These calculated values have been blurred a little, so none is exact

Calculations on the In-La pair (InHf–LaHf) in monoclinic HfO<sub>2</sub> with approximate HSE06 (remark: the host may rearrange around In_Hf–La_Hf(+2); the host may rearrange around In_Hf–La_Hf(+1); a lower state of In_Hf–La_Hf(+1) may be missing) yield a transition level above valence band (+2/+1) of 0.35 eV.